1. B-type pentoxide-structured tantalum pentoxide (100)/niobium(110) interface: ML-r2SCAN+rVV10 with HSE06 band edges φ_Bn 0.85 eV
2. rock salt-structured magnesium oxide (110)/nickel(111) interface: ML-r2SCAN+rVV10 with HSE06 band edges φ_Bn 3.17 eV
3. Co(0001) on NaTaO3(010) (orthorhombic perovskite structure): ML-r2SCAN+rVV10 with HSE06 band edges φ_Bn 0.40 eV
4. B-type pentoxide-structured tantalum pentoxide (110)/tungsten(110) interface: ML-r2SCAN+rVV10 with HSE06 band edges φ_Bn 1.05 eV